Estimated by a model fitted to DFT

surrogate r2SCAN+rVV10 gives I4/mmm Mn2Au(110) on Fm-3m Cu(100) an ideal work of separation (W_sep) of 2.66 J/m².

surrogate r2SCAN+rVV10 gives a TiB(210)/Zr2N2S(0001) junction (remark: this method failed a lab check: work of separation) an ideal work of separation (W_sep) of 2.95 J/m².

surrogate r2SCAN+rVV10 gives a Ca3GeO(121)/cubic PbTiO3(110) junction an ideal work of separation (W_sep) of 1.66 J/m².

surrogate r2SCAN+rVV10 predicts that a Nb(110)/Sc2Se3(001) junction (remark: this method failed a lab check: work of separation) has an ideal work of separation (W_sep) of 1.83 J/m².

surrogate r2SCAN+rVV10 gives Pm-3m ScPd3(100) on P63/mcm Zr5Al3C(10-10) an ideal work of separation (W_sep) of 4.18 J/m².

surrogate r2SCAN+rVV10 predicts that a Pd(100)/Al(110) junction has an ideal work of separation (W_sep) of 4.94 J/m².

surrogate r2SCAN+rVV10 gives a Hf2Ge(211)/CaZn2As2(0001) junction (remark: this method failed a lab check: work of separation) an ideal work of separation (W_sep) of 1.82 J/m².

surrogate r2SCAN+rVV10 gives P63/mmc Pm(0001) on P-6m2 MoC(10-11) an ideal work of separation (W_sep) of 3.24 J/m².